Estimates, from a fitted model

For each compound: ML-estimated thermal conductivity [W/(cm K)]; ML-estimated Debye θ [kelvin]; ML-estimated highest optical phonon frequency [cm⁻¹]
Cd0.64Mn0.36Te (No. 216) is 0.0169 157 179
Ta2Ba6O11 is 0.0134 288 753
CuLiRbO3 is 0.0210 276 764
CoTmSb is 0.0238 274 231
SnBa2Te2S2 (No. 11) is 0.0082 167 332
Ho2S3O12 (No. 15) is 0.0271 361 1283
ZnYb2Se4 is 0.0172 204 222
SnBeAs2 is 0.111 347 548
WCe2 is 0.088 159 197
In4BaSe7 is 0.0056 185 243
NaSb3O8 is 0.117 503 849
Te0.4Sn0.6S is 0.0146 189 320
Mn2Sr3Rb12Se11 is 0.0089 161 196
Hg0.53Fe0.47Te is 0.0146 152 202
TmBr3 is 0.0131 139 212
Cu2TiO2 is 0.0229 392 619
Al2Mg3Si3S12 is 0.0166 412 582
K2Ba3H14Se3O20 is 0.0105 277 2386
Ag3SbS4 (Pmn21) is 0.00493 180 362
GaAg3S4 (No. 121) is 0.0204 203 369
SnCa3Cs4I6Cl6 is 0.00373 146 256
Rb6Cd2SO8 is 0.0096 211 876
Bi2Mg2Hf is 0.0234 189 258
Ir4BiCe4 is 0.0169 169 198
Cd0.26Mn0.74Te is 0.0204 156 192
Al0.58In0.42As is 0.073 309 367
Cs3AgTe2 is 0.0060 100 154
Li2Ti0.25Zr0.75O3 (No. 15) is 0.0237 618 717
Ga1.49Sb0.51Se0.15 is 0.077 226 216
YbHoO3 is 0.0368 400 624
SnZr2NaF11 is 0.0103 267 618
CaSbO2Cl is 0.0190 271 646